Estimated by a model fitted to DFT

indium gallium zinc oxide (space group P2/m), N_O–Sr_Ga, ordered alloy phase | estimated HSE | pairing energy (N_O•• + Sr_Ga′ -> (N_O–Sr_Ga)•, > 0 is attractive) 1.38 eV
quartz (silicon dioxide) (space group P3_221), C_Si–Fe_i | estimated HSE | pairing energy (EF at midgap, > 0 is attractive) 0.81 eV
zinc-blende SiGe (space group F-43m), vacancy of Ge next to interstitial Cu, an ordered alloy | estimated HSE | pairing energy (V_Ge′ + Cu_i• -> (V_Ge–Cu_i)×, > 0 is attractive) 1.73 eV
4H-carborundum, O_C–Sc_Si | ML-predicted HSE | pairing energy (neutral pair from neutral constituents, > 0 is attractive) 3.86 eV
c-boron nitride, C_B–Sc_B | ML-estimated HSE | pairing energy (EF at the VBM, > 0 is attractive) 0.32 eV
HfZrO4 (space group Pc), Ag on Hf's site next to interstitial Li, an ordered alloy | surrogate HSE | pairing energy (neutral pair from neutral constituents, > 0 is attractive) 5.23 eV
diamond cubic elemental silicon (space group Fd-3m), Li_i–Si_i | ML-estimated HSE | pairing energy (neutral pair from neutral constituents, > 0 is attractive) 1.2 eV
alpha-aluminium oxide, Ge_Al–Nb_Al | surrogate HSE | pairing energy (EF at the CBM, > 0 is attractive) 0.05 eV
carbon (space group Fd-3m), Ga_C–Si_C | surrogate HSE | pairing energy (Ga_C• + Si_C× -> (Ga_C–Si_C)•, > 0 is attractive) 1.22 eV
monoclinic hafnium dioxide, Mo_Hf–Zr_Hf | ML-HSE | pairing energy (neutral pair from neutral constituents, > 0 is attractive) -0.01 eV
zinc blende gallium(III) arsenide (space group F-43m), Cu_Ga–Hf_Ga | surrogate HSE | pairing energy (Cu_Ga′′ + Hf_Ga• -> (Cu_Ga–Hf_Ga)′, > 0 is attractive) 0.64 eV
2H-tungsten(IV) selenide, Sc_W–Ni_i | ML-predicted HSE | pairing energy (Sc_W′ + Ni_i• -> (Sc_W–Ni_i)×, > 0 is attractive) 0.8 eV